These calculated values have been blurred a little, so none is exact

Formula	Symmetry	System	Method	Remark	Result
monoclinic HfO2	-	nearest-neighbour configuration of a single Zr atom replacing Hf and the Sr_Hf substitutional defect	approximate HSE06	-	transition level for -1/-2 relative to the VBM 1.09 eV
4H-SiC	P63mc	N on C's site next to a vacancy of Si	approximate HSE06	N_C–v_Si can rearrange into a lower defect	ε(-2/-3) − E_V 2.8 eV